Machine-learning estimates, not calculations

ML-r2SCAN+rVV10 run on Pt2Te3(0001) covered by Ta2N(11-2-1) finished: work of separation = 1.65 J/m²
ML-r2SCAN+rVV10 run on CoAl(110)/CaWO4(112) (scheelite type) (remark: this method failed a lab check: a work of adhesion's change between two substrates) finished: work of separation = 0.78 J/m²
ML-r2SCAN+rVV10 run on CuZn(110) on PtCoO2(11−20) (delafossite structure) (remark: this method has passed no lab check, and failed one on pairs that react) finished: work of separation = 2.35 J/m²
ML-r2SCAN+rVV10 run on HgCdTe2(100) [zincblende (110)] covered by Y3Ge4(001) (remark: this method failed a lab check: work of separation) finished: work of separation = 1.15 J/m²
ML-r2SCAN+rVV10 run on FeP2(101) covered by Sr3Ti2O7(001) finished: work of separation = 1.17 J/m²
ML-r2SCAN+rVV10 run on Ag2BaSnSe4(010) covered by Co2Si(101) (remark: this method failed a lab check: work of separation) finished: work of separation = 2.09 J/m²
ML-r2SCAN+rVV10 run on La(111) on Ti-ended Ti3AlC2(0001) (312 MAX structure) (remark: this method has passed no lab check, and failed one on pairs that react) finished: work of separation = 2.64 J/m²
ML-r2SCAN+rVV10 run on BaZrO3(100) covered by TiO(20-1) (remark: this method failed a lab check: work of separation) finished: work of separation = 2.57 J/m²